OK so VRh4 has an ML-estimated formation enthalpy of -0.25 eV/atom.
OK so OIr has an ML-estimated formation enthalpy of -0.45 eV/atom.
OK so LiGa2Ir0.94Gd0.06 (Fm-3m, no. 225) has an ML-estimated formation enthalpy of -0.52 eV/atom.
OK so Cs2PbI4 has an ML-estimated formation enthalpy of -1.3 eV/atom.
OK so S3Pb has an ML-estimated formation enthalpy of -0.30 eV/atom.
OK so La0.8Ce0.2Te1.85 has an ML-estimated formation enthalpy of -1.5 eV/atom.
OK so RbCaY3F12 has an ML-estimated formation enthalpy of -4.2 eV/atom.
OK so Li7Co3Cl13 has an ML-estimated formation enthalpy of -1.6 eV/atom.